Sc₂Pt₃Si (scandium platinum silicide) (P6₃/mmc, no. 194) / ML-r²SCAN / electrical resistivity at 300 K 35.6 μΩ cm
La₂CoSi (lanthanum cobalt silicide) (Amm2, no. 38) / ML-PBEsol / electrical resistivity at 300 K 172 μΩ cm
Zr₃AlN (zirconium aluminum nitride) (Cmcm, no. 63) / ML-r²SCAN / electrical resistivity at 300 K 32.0 μΩ cm
HfAl₄SbS₈ (P6/mmm, no. 191) / ML-r²SCAN / electrical resistivity at 300 K 75 μΩ cm